Estimates for ideal, clean interfaces

At the estimated r2SCAN+rVV10 level, I4/mcm Ba3TiS5(001) on I41/a SrMoO4(001) shows an interfacial work of separation of 0.61 J m⁻².